Neural-network predictions for known or invented materials (not first-principles results)

LiMnPO4 (Imma) by ML-r²SCAN+U → formation energy -2.4 eV/atom
Ga0.4375In0.5625As/HgSe interface on InP(001) by ML-HSE06 + spin-orbit coupling (remark: this method failed a lab check) → electron barrier from the first layer into the second -0.7 eV
K2NaAlAsP (Ibam) by ML-r²SCAN+rVV10 (remark: without LO-TO splitting) → highest zone-center phonon 372 cm-1
amorphous copper-carbon (83 at.% Cu and 17 at.% C, 2.154 g/cm3) by ML-r²SCAN+rVV10 (remark: a learned potential made the glass) → formation energy 0.4 eV/atom
RbAgSe4 (P212121) by ML-r²SCAN+rVV10 → electron effective mass 0.9 m_e
Zn16GeSe4S7F4 (I-42m) by ML-r2SCAN → estimated band gap 0.6 eV
C12H12ClCuN4Sr4S4 (P-1) by ML-r²SCAN+rVV10 → estimated band gap 2.7 eV
Mo(110)/YF3(010) interface by ML-r²SCAN+rVV10 with HSE06 band edges → electron barrier 3.4 eV
CoRhP2O7 (P21) by ML-r²SCAN+rVV10 → bulk modulus 114 GPa
SrZrAgF8 (C2/c) by ML-r2SCAN → shear modulus 21 GPa
β-AlGaO3/β-Al0.5In0.5GaO3 on β-AlGaO3(010) by an ML model of a dielectric-dependent hybrid + spin-orbit coupling (remark: this method failed a lab check) → electron barrier from the first layer into the second -1.4 eV
RuAl(110)/single-layer WS2 by ML-r²SCAN+rVV10 → unrelaxed work of separation 1.4 J/m²
K6MnF8 (110) (Fm-3m), from the bulk band edges by ML-HSE06 → ionization potential 4.5 eV
zinc-blende ZnO, Tb(Zn) defect, under the most favorable growth conditions for the defect by ML-r²SCAN+rVV10 with HSE06 band edges (remark: further charges may be stable) → formation energy with Fermi level in mid gap 0.0 eV
ZrS2 (P-3m1), Hf(Zr) defect by ML-r²SCAN+rVV10 with HSE06 band edges (remark: further charges may be stable) → transition level above valence band (+1/0) 0.0 eV
Fe (Im-3m), dilute Ga impurity by ML-r2SCAN → heat of solution from its element -0.4 eV